Machine-learning estimates, not calculations

estimated r2SCAN+rVV10 gives LaSe(100) deposited on TaO2(100) a separation work of 1.12 J/m^2.
estimated r2SCAN+rVV10 predicts that Pmn21 Cu2HgSiS4(010) on C2/m As2Te3(001) has a separation work of 0.31 J/m^2.
estimated r2SCAN+rVV10 gives Sb2Te(0001) deposited on TiIr3(110) a separation work of 3.12 J/m^2.
estimated r2SCAN+rVV10 predicts that InAs(100) deposited on BiCuS2(001) has a separation work of 0.51 J/m^2.
estimated r2SCAN+rVV10 predicts that Sr(0001) deposited on AgScSe2(10-14) (remark: this method failed a lab check: work of separation) has a separation work of 1.71 J/m^2.
estimated r2SCAN+rVV10 predicts that LaPt2(100) deposited on NbRh3(100) has a separation work of 4.1 J/m^2.
estimated r2SCAN+rVV10 predicts that F-43m BAs(110) on Pnma LaYO3(100) has a separation work of 1.23 J/m^2.
estimated r2SCAN+rVV10 gives CaSO4(100) deposited on LaOS(110) a separation work of 0.75 J/m^2.